Surrogate-model predictions

When the crystalline Os/a-HfSiO₄ interface, with 4.5 interfacial O atoms per nm² is calculated with ML-r2SCAN (remark: a learned potential made the glass; this method failed a lab check), the effective work function is 5.52 eV.
We ran ML-r2SCAN on the Be₃Bi/a-ZrO₂ interface (remark: a learned potential made the glass; this method failed a lab check) and found that its effective work function is 3.67 eV.
When Ag3Sr on amorphous SiO2 is calculated with ML-r2SCAN (remark: a learned potential made the glass; this method failed a lab check), the effective work function is 3.03 eV.
We ran ML-r2SCAN on Sr3Ca on amorphous HfO2 with 4.5 O/nm² between them (remark: a learned potential made the glass; this method failed a lab check) and found that its effective work function is 3.32 eV.
When the crystalline GaRu/a-Al₂O₃ interface is calculated with ML-r2SCAN (remark: a learned potential made the glass; this method failed a lab check), the effective work function is 4.52 eV.
When the MnRu/a-Al₂O₃ interface is calculated with ML-r2SCAN (remark: a learned potential made the glass; this method failed a lab check), the effective work function is 4.43 eV.
We ran ML-r2SCAN on the Co₃Mn/a-HfO₂ interface (remark: a learned potential made the glass; this method failed a lab check) and found that its effective work function is 4.22 eV.
We ran ML-r2SCAN on largely disordered Tl3Zr on amorphous ZrO2 (remark: a learned potential made the glass; this method failed a lab check) and found that its effective work function is 3.67 eV.
We ran ML-r2SCAN on BiY on amorphous Al2O3 (remark: a learned potential made the glass; this method failed a lab check) and found that its effective work function is 3.44 eV.
When crystalline BaC on amorphous Al2O3 is calculated with ML-r2SCAN (remark: a learned potential made the glass; this method failed a lab check), the effective work function is 3.27 eV.
When the Sc₃Mo/a-SiO₂ interface is calculated with ML-r2SCAN (remark: a learned potential made the glass; this method failed a lab check), the effective work function is 3.29 eV.
We ran ML-r2SCAN on the Tl₃Lu/a-Al₂O₃ interface, with 2 interfacial O atoms per nm² (remark: a learned potential made the glass; this method failed a lab check) and found that its effective work function is 3.80 eV.
We ran ML-r2SCAN on the Sc₃Ru/a-HfO₂ interface (remark: a learned potential made the glass; this method failed a lab check) and found that its effective work function is 3.33 eV.
We ran ML-r2SCAN on crystalline Pt3Mo on amorphous ZrO2 (remark: a learned potential made the glass; this method failed a lab check) and found that its effective work function is 4.77 eV.
When the crystalline ScZrN₂/a-HfO₂ interface is calculated with ML-r2SCAN (remark: a learned potential made the glass; this method failed a lab check), the effective work function is 3.45 eV.
We ran ML-r2SCAN on the crystalline ReAg/a-HfO₂ interface, with 4.5 interfacial O atoms per nm² (remark: a learned potential made the glass; this method failed a lab check) and found that its effective work function is 4.96 eV.